V₆BaCs₄O₁₈ [R3c], (112̄0) slab by ML-DFT (r2SCAN) -> surface formation energy 0.30 J m⁻²